crystal & space group & system & functional & result \\
\hline
Dy$_{2}$NCl$_{3}$ & Pbcn, orthorhombic & - & ML-r2SCAN+rVV10 shifted to the HSE06 gap & long-wavelength refractive-index anisotropy 0.054 \\
strontium chromate(001) surface & I4$_{1}$/amd, tetragonal & - & ML-r2SCAN & predicted surface band gap 2.55 eV \\
Pb2As3O6F & P21/m & (100) surface, from the bulk band edges & ML-r2SCAN & electron affinity (EA) 2.23 eV \\
Au$_{4}$Pd$_{4}$In$_{2}$Zr$_{3}$Li & P$\bar{3}$m1, trigonal & - & ML-r2SCAN & N(E$_{F}$) with SOC 0.481 per eV per atom \\